# Estimates from a network trained on simulations for possibly hypothetical materials

We ran ML-DFT (r2SCAN) on triclinic Na4MgWO6 [P1] and found that its mean linear thermal expansion at 300 K is 18.4 ppm/K.
We ran an ML model of the study of a defect (r2SCAN, against HSE06's band edges) on a F dopant on an O site in monoclinic niobium pentoxide [C2/m] (remark: further charges may be stable) and found that its defect's formation energy in mid-gap, under the growth that favours it is -1.10 eV.
When triclinic gallium antimonate [P-1] is calculated with ML-hybrid DFT (HSE06), the predicted band gap is 3.30 eV.
We ran ML-r2SCAN+rVV10 on a-Bi2O3 (remark: a learned potential made the glass) and found that its density is 8.33 g/cm³.
When a-Ta21Mo9B70 is calculated with ML-DFT (r2SCAN) (remark: a learned potential made the glass), the density is 9.51 g/cm³.
When cubic VSi7 [Fm-3m] is calculated with ML-DFT (r2SCAN), the formation energy is 0.09 eV/atom.
When P4/nmm Bi2OS2(001) grown on Fm-3m CaF2(110) is calculated with ML-r2SCAN+rVV10 with HSE06 band edges, the valence offset (film less substrate) is 3.93 eV.
We ran ML-r2SCAN+rVV10 with HSE06 band edges on a Pt dopant on a Se site in rhombohedral bismuth selenide [R-3m] (remark: further charges may be stable) and found that its transition level above valence band (+1/0) is 0.35 eV.
We ran ML-r2SCAN with HSE06's shift on Al26.5B6.3Ti4Si2.8O55.6N4.8 glass (remark: a learned potential made the glass; this method failed a lab check) and found that its predicted Tauc gap is 4.19 eV.
We ran ML-r2SCAN+rVV10 on I-43d Sc4C3(110) on Pnma MgB4(101) (remark: this method failed a lab check) and found that its work of separation is 3.02 J/m².
We ran ML-DFT (r2SCAN) on an isolated Ni solute atom in cubic manganese [I-43m] and found that its heat of solution from its element is -0.53 eV.
When orthorhombic BiPS [Pbca] is calculated with ML-r2SCAN+rVV10, the shear modulus is 20.4 GPa.